A fitted model's guesses for materials that may not exist (not simulated directly):

According to ML-r2SCAN+rVV10, PdAg2CuY6 (Cmmm) has an estimated energy gap of 0.00 eV.
According to ML-r2SCAN+rVV10 with HSE06 band edges, the GaP(110) (F-43m)/MgB4(101) (Pnma) heterojunction has a valence-band edge of GaP above that of MgB4 of -1.22 eV.